Machine-learning estimates, not calculations

crystal & theory & remark & work of separation [J/m²] \\
\hline
P63/mmc Pm(0001) on P63mc GaN(0001)B & surrogate r2SCAN+rVV10 & this method failed a lab check: work of separation & 3.3 \\
trigonal SrZn₂As₂(0001)/rhombohedral antimony telluride (0001) stack & surrogate r2SCAN+rVV10 & - & 0.5 \\
orthorhombic Pd₃S(110)/tetragonal gold(I) iodide (001) stack & surrogate r2SCAN+rVV10 & this method failed a lab check: work of separation & 0.7 \\
orthorhombic La₃TaO₇(110)/tetragonal Ba₂HfS₄(110) stack & surrogate r2SCAN+rVV10 & - & 0.9 \\
Im-3m Ta(110) on Pmmn Cu3Ge(100) & surrogate r2SCAN+rVV10 & - & 3.7 \\
titanium disilicide (111) [Fddd]/tetragonal Ti₃Ge(110) stack & surrogate r2SCAN+rVV10 & - & 3.2 \\
trigonal silica(101̄0)/rhombohedral cadmium cyanamide (011̄2) stack & surrogate r2SCAN+rVV10 & - & 2.2 \\
orthorhombic AlO₂H(100)/tetragonal Ba₂ZnN₂(110) stack & surrogate r2SCAN+rVV10 & - & 0.8 \\
cubic ruthenium monosilicide (110)/cubic SiGe(110) stack & surrogate r2SCAN+rVV10 & - & 2.9 \\
V(110) on NbN(110) (rock salt structure) & surrogate r2SCAN+rVV10 & this method has passed no lab check, and failed one on pairs that react & 4.7 \\
orthorhombic copper germanide (100)/rhombohedral strontium nitride iodide (101̄4) stack & surrogate r2SCAN+rVV10 & this method failed a lab check: work of separation & 1 \\
rhenium(0001) on a SrVO₃(110) (cubic perovskite structure) substrate & surrogate r2SCAN+rVV10 & this method has passed no lab check, and failed one on pairs that react & 1.6 \\
tetragonal titanium aluminide (101)/cubic SrPd₂(110) stack & surrogate r2SCAN+rVV10 & - & 2.8 \\
tetragonal magnesium fluoride (100)/orthorhombic platinum dioxide (100) stack & surrogate r2SCAN+rVV10 & - & 2.4 \\
Im-3m Na(110) on Pnma YAlO3(001) & surrogate r2SCAN+rVV10 & this method failed a lab check: work of separation & 0.6 \\
WC-type zirconium monotelluride (101̄0)/cubic sodium chloride (110) stack & surrogate r2SCAN+rVV10 & this method failed a lab check: work of separation & 0.3 \\